Neural-network predictions for known or invented materials.

Within ML-r2SCAN+rVV10, PdNbS4 (C2/m, #12) is found to have an ε2 at 633 nm of 11.6.

Ca2Y4Al3Pt6 (Immm, #71) was studied in ML-DFT-r2SCAN, where its ε2 at 633 nm equals 13.5.

Within ML-DFT-r2SCAN, CrRu5 (R-3c) is found to have an ε2 at 633 nm of 48.5.

Within ML-DFT-r2SCAN, NiGa3 (P4/mmm) is found to have an ε2 at 633 nm of 25.5.